These calculated values have been blurred a little, so none is exact.

For interstitial H next to interstitial O in HfZrO4 (Pc, an ordered alloy), approximate r2SCAN gives the pair binding energy (Hᵢ⁺ + Oᵢ⁰ → (Hᵢ–Oᵢ)⁺, energy cost of separating the pair) as 0.02 eV.
Within the approximate r2SCAN approximation, the pair binding energy (La_Zr⁰ + Ti_Hf⁰ → (La_Zr–Ti_Hf)⁰, energy cost of separating the pair) for a complex of a lanthanum-for-zirconium substitution and a titanium-for-hafnium substitution (LaZr–TiHf) in monoclinic ordered Hf₀.₅Zr₀.₅O₂ (Pc, an ordered alloy) takes the value 0.51 eV.
Note that the approximate PBE0 pair binding energy (Cl_O⁺ + Va_O⁰ → (Cl_O–Va_O)⁺, energy cost of separating the pair) for a complex of a chlorine-for-oxygen substitution and a vacant oxygen site (ClO–VO) in m-zirconium oxide is 0.3 eV.
What does approximate HSE06 give for the pair binding energy (Al_Hf⁻ + Ti_Hf⁻ → (Al_Hf–Ti_Hf)²⁻, energy cost of separating the pair) of a complex of an aluminum-for-hafnium substitution and a titanium-for-hafnium substitution (AlHf–TiHf) in baddeleyite-type hafnium dioxide? about -0.15 eV.
The approximate r2SCAN functional places the pair binding energy (Al_Si⁻ + vanadium_Si⁰ → (Al_Si–vanadium_Si)⁻, energy cost of separating the pair) for a complex of an aluminum-for-silicon substitution and a vanadium-for-silicon substitution in 4H-carborundum at -0.28 eV.
We consider a complex of a tin-for-gallium substitution and a vacant nitrogen site (SnGa–VN) in wurtzite gallium(III) nitride, for which the approximate HSE06 pair binding energy (EF at the CBM, energy cost of separating the pair) is 1.69 eV.
The value we adopt for the approximate HSE06 pair binding energy (EF at the VBM, energy cost of separating the pair) of S on O's site next to interstitial Zn in wurtzite ZnO (P63mc) (remark: the host may rearrange around S_O(+2)) is about 0.29 eV.
Applied to a complex of a lithium-for-zinc substitution and a nitrogen-for-oxygen substitution (LiZn–NO) in monoclinic indium gallium zinc oxide (InGaZnO₄) (P2/m, an ordered alloy), approximate HSE06 gives the pair binding energy (EF at the CBM, energy cost of separating the pair) as about -0.9 eV.
When a complex of a carbon-for-nitrogen substitution and a scandium-for-aluminum substitution (CN–ScAl) in wurtzite aluminium nitride (remark: C_N–Sc_Al(+4) may not be converged; C_N(+5) may not be converged) is treated with approximate HSE06, the pair binding energy (EF at the VBM, energy cost of separating the pair) is 0.3 eV.
